These notes report only estimates from a machine-learned model of what the named methods would give, not calculations or measurements. Some random noise has been added.

In the ML-estimated r2SCAN+rVV10 description of MgF$_{2}$(101) covered first with H at a coverage of 1/3 ML and then with Rh(111) (remark: this method failed a lab check: a work of adhesion's change between two substrates), the relaxed separation energy per unit area is 0.6 J/m2.
Turning to a nearest-neighbor B_Ca–Bi_F pair in fluorite calcium difluoride, the ML-estimated HSE06 binding energy (neutral defects, energy cost of separating the pair) amounts to 6.9 eV.
In the ML-estimated HSE06 description of a substitutional hafnium impurity at the germanium site next to a substitutional barium impurity at the silicon site in zinc-blende Si0.5Ge0.5 (F-43m, ordered alloy), the binding energy (positive if they attract) (between neutral defects) is 2.2 eV.
When the (Scᵢ + Wᵢ) complex in ceria (CeO₂) is treated with ML-estimated HSE06, the Eb (neutral defects, > 0 is attractive) is about 0.3 eV.
For reference, the ML-estimated HSE06 binding energy (positive if they attract) (between neutral defects) for interstitial Ta next to interstitial W in ZrSiO4 (I41/amd) is about 1.3 eV.
